ML estimates for possibly hypothetical materials.

Within ML-r2SCAN+rVV10 with HSE06 band edges, Sr$_3$P$_2$O$_8$(0001) on AlN(10$\bar{1}$0) is found to have a valence offset (film less substrate) of -1.91 eV.
Within ML-r2SCAN+rVV10 with HSE06 band edges, I4/mmm Rb2HgO2(001) on F-43m InAs(110) is found to have a valence offset (film less substrate) of 0.26 eV.
Within ML-r2SCAN+rVV10 with HSE06 band edges, CaS(100) on cubic GaN(111)A is found to have a valence offset (film less substrate) of 0.06 eV.
SrMg$_2$Sb$_2$(0001) on Ca$_2$Si(001), lattice match 2 was studied in ML-r2SCAN+rVV10 with HSE06 band edges, where its valence offset (film less substrate) equals -0.69 eV.
Within ML-r2SCAN+rVV10 with HSE06 band edges, Ag$_5$SbS$_4$(010) on CdP$_2$(110), lattice match 3 is found to have a valence offset (film less substrate) of -0.23 eV.
Within ML-r2SCAN+rVV10 with HSE06 band edges, LiO(0001) on hexagonal MoS$_2$(0001) is found to have a valence offset (film less substrate) of 0.25 eV.
Within ML-r2SCAN+rVV10 with HSE06 band edges, MgF$_2$(100) on cubic Ga(110) is found to have a valence offset (film less substrate) of -6.61 eV.
MgF$_2$(101) on Ba$_3$As$_2$O$_8$(0001) was studied in ML-r2SCAN+rVV10 with HSE06 band edges, where its valence offset (film less substrate) equals -4.45 eV.
Within ML-r2SCAN+rVV10 with HSE06 band edges, Fm-3m CaS(100) on Cmc21 HfGeTe4(010) is found to have a valence offset (film less substrate) of -0.91 eV.
KMgH$_3$(110) on AlF$_3$(10$\bar{1}$4) was studied in ML-r2SCAN+rVV10 with HSE06 band edges, where its valence offset (film less substrate) equals 5.23 eV.
Rb$_2$O(111) on Sr$_3$BiN(100), lattice match 3 was studied in ML-r2SCAN+rVV10 with HSE06 band edges, where its valence offset (film less substrate) equals -1.60 eV.
F-43m GaSb(110) on P21/m Zn3Mo2O9(001) was studied in ML-r2SCAN+rVV10 with HSE06 band edges, where its valence offset (film less substrate) equals 3.02 eV.
SrMoO$_4$(001) on AlN(11$\bar{2}$0) was studied in ML-r2SCAN+rVV10 with HSE06 band edges, where its valence offset (film less substrate) equals -1.82 eV.
BiI$_3$(0001) on Bi$_2$Al$_4$O$_9$(010) was studied in ML-r2SCAN+rVV10 with HSE06 band edges, where its valence offset (film less substrate) equals -0.15 eV.
Within ML-r2SCAN+rVV10 with HSE06 band edges, InGaP$_2$(112) [zincblende (110)] on Cu$_2$CaGeS$_4$(100) (I$\bar{4}$2m) is found to have a valence offset (film less substrate) of 0.36 eV.
Within ML-r2SCAN+rVV10 with HSE06 band edges, ScAlN$_2$(010) [wurtzite (10-10)] on In$_2$O$_3$(100) is found to have a valence offset (film less substrate) of 1.71 eV.
AlGaN$_2$(100) [wurtzite (11-20)] on BaSe(100) was studied in ML-r2SCAN+rVV10 with HSE06 band edges, where its valence offset (film less substrate) equals -0.68 eV.
Fd-3m CoAl2O4(100) on F-43m ScNiSb(110) was studied in ML-r2SCAN+rVV10 with HSE06 band edges, where its valence offset (film less substrate) equals -2.66 eV.
SrSe(100) on MgTe$_2$O$_5$(110), lattice match 2 was studied in ML-r2SCAN+rVV10 with HSE06 band edges, where its valence offset (film less substrate) equals 0.86 eV.
CdO(100) on Ag$_3$PS$_4$(100) was studied in ML-r2SCAN+rVV10 with HSE06 band edges, where its valence offset (film less substrate) equals -0.30 eV.
Within ML-r2SCAN+rVV10 with HSE06 band edges, KMnF$_3$(100) on MgO(100) is found to have a valence offset (film less substrate) of 0.18 eV.
Within ML-r2SCAN+rVV10 with HSE06 band edges, Bi$_2$In$_4$S$_9$(001) on monoclinic BiVO$_4$(010) is found to have a valence offset (film less substrate) of 1.37 eV.
F-43m BAs(110) on P-421m BaTe3(100) was studied in ML-r2SCAN+rVV10 with HSE06 band edges, where its valence offset (film less substrate) equals 0.36 eV.
SnO$_2$(110) on CaSe(100) was studied in ML-r2SCAN+rVV10 with HSE06 band edges, where its valence offset (film less substrate) equals -2.59 eV.